Surrogate-model predictions

film of La(0001) (P63/mmc) on K(110) (Im-3m)
functional: ML-estimated r2SCAN+rVV10
work of separation per unit area: 0.62 J/m2

film of Mo2C(010) (Pbcn) on PrHg(111) (Pm-3m)
functional: ML-estimated r2SCAN+rVV10
work of separation per unit area: 3.16 J/m2